Surrogate-model predictions for materials that may not exist (not simulated directly):

ML-r²SCAN+rVV10 with HSE06 band edges run on cubic PbTe(100) on top of cubic Mg2Sn(110), lattice match 2 finished: valence offset (film less substrate) = -0.97 eV
ML-r²SCAN+rVV10 with HSE06 band edges run on rubidium aluminum arsenide (Rb3Al2As3) [P2_1/m, no. 11], point defect C_As, in the growth that favours it most (remark: further charges may be stable) finished: formation energy with Fermi level in mid gap = 1.45 eV